Machine-learning estimates for materials that may not exist:

ML-r2SCAN+rVV10 with HSE06 band edges predicts that a Ba₂MgWO₆(110)/La₂Hf₂O₇(110) heterostructure has a valence band lineup (Ba₂MgWO₆ measured from La₂Hf₂O₇) of -0.05 eV.
ML-r2SCAN+rVV10 with HSE06 band edges predicts that a BaBr₂(001)/Ba₂Ta₂O₇(010) (Cmcm) heterostructure has a valence band lineup (BaBr₂ measured from Ba₂Ta₂O₇) of 1.19 eV.
ML-r2SCAN+rVV10 with HSE06 band edges gives Imma Zn2SnO4(100) [spinel (110)] on Pnma MoO3(100) a valence band lineup (Zn₂SnO₄ measured from MoO₃) of 1.86 eV.
ML-r2SCAN+rVV10 with HSE06 band edges gives Pbcn BiVO4(010) on P-421m BaS3(100) a valence band lineup (BiVO₄ measured from BaS₃) of -2.17 eV.
ML-r2SCAN+rVV10 with HSE06 band edges gives a ZrSe₃(001)/Ag₂BaGeS₄(110) heterostructure a valence band lineup (ZrSe₃ measured from Ag₂BaGeS₄) of -0.73 eV.
ML-r2SCAN+rVV10 with HSE06 band edges gives P-3m1 CaZn2As2(0001) on P-31m SrSb2O6(10-11) a valence band lineup (CaZn₂As₂ measured from SrSb₂O₆) of 4.00 eV.
ML-r2SCAN+rVV10 with HSE06 band edges gives a PbClF(001)/GaAs(100) heterostructure, coincidence cell 2 a valence band lineup (PbClF measured from GaAs) of -3.25 eV.
ML-r2SCAN+rVV10 with HSE06 band edges gives C2/m As2Te3(001) on P3221 SiO2(10-10) a valence band lineup (As₂Te₃ measured from SiO₂) of 3.93 eV.
ML-r2SCAN+rVV10 with HSE06 band edges predicts that a Ba₂PCl(10-14)/Pb₂O₃(100) heterostructure has a valence band lineup (Ba₂PCl measured from Pb₂O₃) of 1.14 eV.
ML-r2SCAN+rVV10 with HSE06 band edges predicts that a Rb₂O(110)/PdS(110) heterostructure has a valence band lineup (Rb₂O measured from PdS) of 0.35 eV.
ML-r2SCAN+rVV10 with HSE06 band edges predicts that a NaCl(100)/Sb₂Te₃(0001) heterostructure has a valence band lineup (NaCl measured from Sb₂Te₃) of -2.83 eV.
ML-r2SCAN+rVV10 with HSE06 band edges predicts that a RbHoO₂(10-14)/SiO₂(100) (P4₁2₁2) heterostructure (remark: 4f levels left out) has a valence band lineup (RbHoO₂ measured from SiO₂) of 2.33 eV.